Note: every value here is a machine-learned estimate of the named method's result; none was calculated or measured. Some random noise has been added.

Applied to the Mn_i defect at the boundary between SiGe(001) and a film of CaGe (remark: an idealized interface), ML-estimated r2SCAN gives the best-site segregation energy (interface minus semiconductor interior) as -1.3 eV.
The short answer is that the ML-estimated r2SCAN minimum segregation energy (interface minus semiconductor interior, at the most favourable site) for LaNi3 (relaxed from COD 1539220) on Si(111) with the F_i defect at the interface (remark: an idealized interface) is -1.98 eV.
Result for the vacancy-centred NV cluster in germanium after capturing an interstitial Cl atom, ML-estimated HSE06 level, incremental binding energy (separate cluster and interstitial minus the combined complex, all neutral): 3.3 eV.
For interstitial Pt at the SiGe(110) face beneath a layer of SrSi (relaxed from COD 1538529) (remark: an idealized interface), we find the ML-estimated r2SCAN segregation energy (dopant energy at the best interface site minus that inside the semiconductor) to be -3.1 eV.
